Estimates for ideal, clean interfaces

the I4$_{1}$/amd MoB(001)/P6$_{3}$mc CuI(11$\bar{2}$0) interface was studied in ML-r2SCAN+rVV10 (remark: this method failed a lab check: work of separation), where its work of separation equals 1.14 J/m².
Fm-3m TiN(100) on C2/c SrGa4O7(100) was studied in ML-r2SCAN+rVV10 (remark: this method failed a lab check: work of separation), where its work of separation equals 2.11 J/m².
the Fm$\bar{3}$m TaC(100)/F$\bar{4}$3m GaN(100) interface was studied in ML-r2SCAN+rVV10 (remark: this method failed a lab check: work of separation), where its work of separation equals 3.46 J/m².
Within ML-r2SCAN+rVV10, the P$\bar{6}$m2 MoC(10$\bar{1}$0)/P$\bar{6}$m2 NbN(10$\bar{1}$0) interface is found to have a work of separation of 3.31 J/m².
the I4mm Pb$_{2}$ZrTiO$_{6}$(100) [perovskite (110)]/P$\bar{4}$m2 InGaP$_{2}$(100) [zincblende (110)] interface was studied in ML-r2SCAN+rVV10, where its work of separation equals 1.12 J/m².
the P6$_{2}$22 TaGe$_{2}$(10$\bar{1}$1)/P$\bar{6}$m2 WN(0001) interface was studied in ML-r2SCAN+rVV10, where its work of separation equals 4.45 J/m².
the I4/mmm In(101)/F$\bar{4}$3m AlSb(110) interface was studied in ML-r2SCAN+rVV10 (remark: this method failed a lab check: work of separation), where its work of separation equals 0.74 J/m².
Within ML-r2SCAN+rVV10, the Pnma NaMgF$_{3}$(010)/4H SiC(11$\bar{2}$0) interface is found to have a work of separation of 1.46 J/m².
the Cmcm Hf$_{3}$AlN(021)/P4/mmm Ba$_{2}$Nb$_{5}$O$_{9}$(001) interface was studied in ML-r2SCAN+rVV10, where its work of separation equals 2.37 J/m².
Within ML-r2SCAN+rVV10, the Ni(001)/LaGaO$_{3}$(100) interface (remark: this method failed a lab check: a work of adhesion's change between two substrates) is found to have a work of separation of 1.78 J/m².
Within ML-r2SCAN+rVV10, I41/amd Sn(101) on Ccce AuSn4(001) is found to have a work of separation of 0.97 J/m².
the Fm$\bar{3}$m LiF(100)/I4$_{1}$/amd Mg$_{2}$NF(001) interface was studied in ML-r2SCAN+rVV10, where its work of separation equals 1.26 J/m².